# Machine-learning estimates for possibly hypothetical materials (not calculations)

When the Zn0.625Mg0.375S0.9375Te0.0625–Si0.59375Ge0.40625 heterointerface, coherently strained to (001)-oriented Si0.5Ge0.5 is calculated with ML-HSE06 with spin–orbit coupling (remark: this method failed a lab check), the conduction band step from Zn0.625Mg0.375S0.9375Te0.0625 to Si0.59375Ge0.40625 is -0.31 eV.
When the In0.3125Ga0.6875As–In0.6875Al0.3125P heterointerface, coherently strained to (001)-oriented In0.375Ga0.625As is calculated with ML-HSE06 with spin–orbit coupling (remark: this method failed a lab check), the conduction band step from In0.3125Ga0.6875As to In0.6875Al0.3125P is 0.67 eV.
We ran ML-HSE06 with spin–orbit coupling on the Mg–In0.125Ga0.875As0.125Sb0.875 heterointerface, coherently strained to (001)-oriented AlP0.625Sb0.375 (remark: this method failed a lab check) and found that its conduction band step from Mg to In0.125Ga0.875As0.125Sb0.875 is -0.20 eV.
When the In0.125Ga0.875Sb–In0.875Al0.125As heterointerface, coherently strained to (110)-oriented GaSb is calculated with ML-HSE06 with spin–orbit coupling (remark: this method failed a lab check), the conduction band step from In0.125Ga0.875Sb to In0.875Al0.125As is -0.77 eV.
We ran ML-HSE06 with spin–orbit coupling on the AlAs0.75P0.125Sb0.125–Hg0.125Cd0.75Mg0.125S heterointerface, coherently strained to (001)-oriented In0.875Al0.125As (remark: this method failed a lab check) and found that its conduction band step from AlAs0.75P0.125Sb0.125 to Hg0.125Cd0.75Mg0.125S is -0.58 eV.
We ran ML-HSE06 with spin–orbit coupling on the InAs0.6875P0.3125–AlAs0.6875Sb0.3125 heterointerface, coherently strained to (001)-oriented InP (remark: this method failed a lab check) and found that its conduction band step from InAs0.6875P0.3125 to AlAs0.6875Sb0.3125 is 0.81 eV.
When the Al0.1875Ga0.8125As–GaAs heterointerface, coherently strained to (001)-oriented In0.3125Al0.6875As0.875P0.125 is calculated with ML-HSE06 with spin–orbit coupling (remark: this method failed a lab check), the conduction band step from Al0.1875Ga0.8125As to GaAs is -0.13 eV.
We ran ML-HSE06 with spin–orbit coupling on the Ge–Si0.59375Ge0.40625 heterointerface, coherently strained to (001)-oriented GaAs (remark: this method failed a lab check) and found that its conduction band step from Ge to Si0.59375Ge0.40625 is -0.36 eV.